Estimates for ideal, clean interfaces

| formula | method | remark | work of separation [J/m²] |
|---|---|---|---|
| ScPt$_{3}$ (100) (Pm$\bar{3}$m) deposited on NiSi$_{2}$ (111) (Fm$\bar{3}$m) | ML-predicted r2SCAN+rVV10 | - | 3.93 |
| I41md TaP(101) on F-43m AlSb(100) | ML-predicted r2SCAN+rVV10 | this method failed a lab check: work of separation | 2.16 |